Q: What does ML-r2SCAN give for the interface between V3Ir and ZnO (10-10)?
A: The areal energy density of the interface is 1.24 J/m².

Task: estimate the ML-r2SCAN result for Yb on AlGaAs2(110).
Answer: areal energy density of the interface -2.21 J/m²